Approximate values from a learned model for materials that may not exist (not first-principles results).

With ML-r²SCAN+rVV10, we obtain for TiGe2 (010) [Fddd] deposited on BaZrO3 (100) [Pm-3m] (remark: this method failed a lab check) a work of separation of 0.96 J/m2.
Calculations on AlP (100) [F-43m] deposited on LiF (100) [Fm-3m], coincidence cell 2 with ML-r²SCAN+rVV10 (remark: this method failed a lab check) yield a work of separation of 0.61 J/m2.
Calculations on NaMgAs (101) [P4/nmm] deposited on In6S7 (001) [P21/m] with ML-r²SCAN+rVV10 (remark: this method failed a lab check) yield a work of separation of 0.68 J/m2.
Calculations on Im-3m Ta(110) on Fm-3m NaBr(110) with ML-r²SCAN+rVV10 (remark: this method failed a lab check) yield a work of separation of 0.66 J/m2.
With ML-r²SCAN+rVV10, we obtain for NiTe2 (0001) [P-3m1] deposited on Gd3NbO7 (111) [Cmcm], coincidence cell 2 (remark: this method failed a lab check) a work of separation of 0.55 J/m2.
With ML-r²SCAN+rVV10, we obtain for KAs (001) [P212121] deposited on Ir2P (110) [Fm-3m] (remark: this method failed a lab check) a work of separation of 1.13 J/m2.
With ML-r²SCAN+rVV10, we obtain for BaSe (100) [Fm-3m] deposited on Cu2CdSiTe4 (001) [I-42m] (remark: this method failed a lab check) a work of separation of 0.62 J/m2.
Calculations on Zr2Se (010) [Pnnm] deposited on LaAlO3 (11-20) [R-3c] with ML-r²SCAN+rVV10 (remark: this method failed a lab check) yield a work of separation of 1.91 J/m2.
Calculations on SiB3 (110) [Imma] deposited on CdTe (110) [F-43m] with ML-r²SCAN+rVV10 (remark: this method failed a lab check) yield a work of separation of 1.19 J/m2.
With ML-r²SCAN+rVV10, we obtain for SrIn2P2 (0001) [P63/mmc] deposited on GaSb (111)B [F-43m], coincidence cell 3 (remark: this method failed a lab check) a work of separation of 1.65 J/m2.
With ML-r²SCAN+rVV10, we obtain for Si3N4 (10-10) [P31c] deposited on LaCuO3 (10-14) [R-3c] (remark: this method failed a lab check) a work of separation of 3.36 J/m2.
With ML-r²SCAN+rVV10, we obtain for LiF (100) [Fm-3m] deposited on LaP (100) [Fm-3m] (remark: this method failed a lab check) a work of separation of 0.36 J/m2.
Calculations on I4/mcm RbN3(001) on F-43m ZnS(100), fit 2 with ML-r²SCAN+rVV10 (remark: this method failed a lab check) yield a work of separation of 0.65 J/m2.
Calculations on PdCu3 (111) [Pm-3m] deposited on Ta2Se (001) [P4/nmm] with ML-r²SCAN+rVV10 (remark: this method failed a lab check) yield a work of separation of 1.09 J/m2.
With ML-r²SCAN+rVV10, we obtain for Cu2HgGeS4 (103) [I-42m] deposited on Ge (111) [Fd-3m] (remark: this method failed a lab check) a work of separation of 1.40 J/m2.
Calculations on Im-3m Mo(100) on R-3m PtTe(0001) with ML-r²SCAN+rVV10 (remark: this method failed a lab check) yield a work of separation of 2.43 J/m2.
With ML-r²SCAN+rVV10, we obtain for ErAs (100) [Fm-3m] deposited on Cu3AsS4 (010) [Pmn21] (remark: this method failed a lab check) a work of separation of 0.88 J/m2.
Calculations on LiBr (110) [Fm-3m] deposited on Ba2ZrO4 (001) [I4/mmm], coincidence cell 2 with ML-r²SCAN+rVV10 (remark: this method failed a lab check) yield a work of separation of 0.63 J/m2.
Calculations on AlP (111)A [F-43m] deposited on Ag2GeS3 (100) [Cmc21] with ML-r²SCAN+rVV10 (remark: this method failed a lab check) yield a work of separation of 1.18 J/m2.
With ML-r²SCAN+rVV10, we obtain for PtSn2 (111) [Fm-3m] deposited on Ba3MgNb2O9 (0001) [P-3m1] (remark: this method failed a lab check) a work of separation of 0.84 J/m2.
With ML-r²SCAN+rVV10, we obtain for CoSi (100) [P213] deposited on Y2MoO6 (100) [C2/c] (remark: this method failed a lab check) a work of separation of 1.31 J/m2.
Calculations on InGaP2 (100) [P-4m2] [zincblende (110)] deposited on RbHgF3 (110) [Pm-3m], coincidence cell 2 with ML-r²SCAN+rVV10 (remark: this method failed a lab check) yield a work of separation of 1.45 J/m2.
With ML-r²SCAN+rVV10, we obtain for MgPd (100) [Pm-3m] deposited on LiTa3O8 (110) [C2/c] (remark: this method failed a lab check) a work of separation of 1.16 J/m2.
Calculations on PbZrO3 (001) [Pbam] deposited on GaP (110) [F-43m] with ML-r²SCAN+rVV10 (remark: this method failed a lab check) yield a work of separation of 0.87 J/m2.